amorphous 62.1HfO2-29.7La2O3-8.3Al2O3 (mol%) by ML-DFT (r2SCAN) (remark: a learned potential made the glass) -> static k value 20.8
amorphous 40.1In2O3-30.7ZnO-23.4PbO-5.8Al2O3 (mol%) by ML-DFT (r2SCAN) (remark: a learned potential made the glass) -> static k value 16.4
amorphous Zn0.66B0.28Si0.06O0.664N0.357 by ML-DFT (r2SCAN) (remark: a learned potential made the glass) -> static k value 10.5
amorphous Zr0.67Mg0.2Si0.13O1.309N0.327 by ML-DFT (r2SCAN) (remark: a learned potential made the glass) -> static k value 20.7
amorphous Fe56B26Pb18 oxide by ML-DFT (r2SCAN) (remark: a learned potential made the glass) -> static k value 13.8
amorphous Si66Zr17Ni17 oxide by ML-DFT (r2SCAN) (remark: a learned potential made the glass) -> static k value 6.28
amorphous Ti46Zn28Nb26 oxide by ML-DFT (r2SCAN) (remark: a learned potential made the glass) -> static k value 25.2
amorphous Al69N26H5 (mass density 2.418 g cm⁻³) by ML-DFT (r2SCAN) (remark: a learned potential made the glass) -> static k value 13.2